Estimated by a model fitted to DFT

Task: estimate the ML-predicted HSE06 hybrid DFT result for the complex formed by a substitutional chlorine impurity at the oxygen site and a substitutional lutetium impurity at the zirconium site (Cl_O–Lu_Zr) in m-ZrO2 (remark: shallow levels aren't counted).
Answer: transition level below conduction band (+4/+2) 4.88 eV

Task: estimate the estimated HSE06 hybrid DFT result for the complex formed by a substitutional barium impurity at the zirconium site and a substitutional strontium impurity at the zirconium site (Ba_Zr–Sr_Zr) in ordered Hf0.5Zr0.5O2 (Pc) (an ordered alloy) (remark: shallow levels aren't counted).
Answer: transition level below conduction band (-2/-4) 3.65 eV

Task: estimate the ML-predicted HSE06 hybrid DFT result for the complex formed by a carbon self-interstitial and interstitial iron (C_i–Fe_i) in 4H-SiC (remark: shallow levels aren't counted).
Answer: transition level below conduction band (+2/+1) 2.26 eV

Q: What does surrogate HSE06 hybrid DFT give for the complex formed by a hafnium monovacancy and interstitial nitrogen (V_Hf–N_i) in baddeleyite-type HfO2 (remark: shallow levels aren't counted)?
A: The transition level below conduction band (-1/-2) is 3.57 eV.